{"compound": "Ba₅PbS₆", "space_group": "C2/m, monoclinic", "method": "ML-r2SCAN+rVV10", "ΔE to next CB [eV]": 0.46}